Estimated by a model fitted to DFT

tantalum carbide (space group Fm-3m), diffusion of the Mo_{C}-V_{C} complex, rock-salt by ML-predicted r2SCAN => migration barrier 4.2 eV
TiO2 (space group P42/mnm), Mo migration by the interstitial mechanism, rutile, charge +3 by ML-predicted r2SCAN => migration barrier 1.82 eV
zirconium silicate (space group I4_1/amd), Fe_{i} diffusion, zircon-type, q = +1 by ML-estimated r2SCAN => migration barrier 0.41 eV
YAG (space group Ia-3d), diffusion of the Te_{O}-V_{O} complex, garnet, q = 0 by ML-r2SCAN => migration barrier 4 eV
silicon, Ni_{i} diffusion, q = +2 by estimated HSE06 => migration barrier 0.71 eV
indium(III) oxide (space group Ia-3), diffusion of the Ta_{In}-V_{In} complex, bixbyite, q = -2 by ML-r2SCAN => migration barrier 2.87 eV
tungsten diselenide (space group P6_3/mmc), Ni_{i} diffusion, bulk 2H, q = +2 by ML-r2SCAN => migration barrier 1.12 eV
zinc sulphide (space group F-43m), Co_{i} diffusion, zinc-blende, q = 0 by surrogate r2SCAN => migration barrier 0.44 eV
cadmium telluride, In_{i} diffusion, q = +1 by estimated r2SCAN => migration barrier 0.9 eV
titanium nitride, He_{i} diffusion by surrogate r2SCAN => migration barrier 0.66 eV
zinc oxide, Pd_{i} diffusion, q = +3 by ML-estimated r2SCAN => migration barrier 0.93 eV
zirconium dioxide (space group P4_2/nmc), diffusion of the In_{Zr}-V_{Zr} complex, tetragonal, q = -5 by ML-predicted r2SCAN => migration barrier 2.71 eV
silicon carbide (space group P6_3mc), Fe_{i} diffusion, 4H, q = +1 by surrogate r2SCAN => migration barrier 2.2 eV
lanthana (space group P-3m1), Te_{i} diffusion, hexagonal, q = +2 by estimated r2SCAN => migration barrier 1.13 eV
copper(I) oxide (space group Pn-3m), Ti_{i} diffusion, cuprite, q = +4 by surrogate r2SCAN => migration barrier 0.87 eV
gallium arsenide, diffusion of the F_{As}-V_{As} complex, q = +3 by ML-HSE06 => migration barrier 2.44 eV
hafnia (space group Pca2_1), Ag_{i} diffusion, polar orthorhombic, q = +2 by estimated HSE06 => migration barrier 1.8 eV
LiTaO3 (space group R3c), Sn migration by the interstitial mechanism, rhombohedral, charge 0 by ML-estimated r2SCAN => migration barrier 0.87 eV
tungsten disulfide (space group P6_3/mmc), Be_{i} diffusion, bulk 2H, q = +2 by ML-predicted r2SCAN => migration barrier 0.63 eV
germania (space group P4_2/mnm), N_{i} diffusion, rutile, q = +3 by ML-HSE06 => migration barrier 1.24 eV
SnO2 (space group P42/mnm), Ta migration by the interstitial mechanism, rutile, charge +2 by surrogate r2SCAN => migration barrier 1.36 eV
molybdenum disulphide (space group P6_3/mmc), P_{i} diffusion, bulk 2H, q = +3 by ML-r2SCAN => migration barrier 1.57 eV
zinc telluride, Se_{i} diffusion, q = 0 by surrogate HSE06 => migration barrier 0.74 eV
carbon (space group Fd-3m), diffusion of the Br_{C}-V_{C} complex, diamond-cubic, q = +1 by ML-estimated r2SCAN => migration barrier 9.2 eV
germanium, Mn_{i} diffusion, q = +3 by estimated HSE06 => migration barrier 0.7 eV
hafnium silicate (space group I4_1/amd), Sc_{i} diffusion, zircon-type, q = +3 by ML-predicted r2SCAN => migration barrier 0.86 eV
beryllium oxide (space group P6_3mc), diffusion of the F_{O}-V_{O} complex, wurtzite, q = +3 by ML-estimated r2SCAN => migration barrier 2.06 eV
tin monoxide (space group P4/nmm), Ta_{i} diffusion, tetragonal, q = +5 by surrogate r2SCAN => migration barrier 1.48 eV
aluminum nitride, Ta_{i} diffusion, q = +1 by ML-HSE06 => migration barrier 1.92 eV
indium phosphide, Pt_{i} diffusion, q = +1 by surrogate r2SCAN => migration barrier 0.61 eV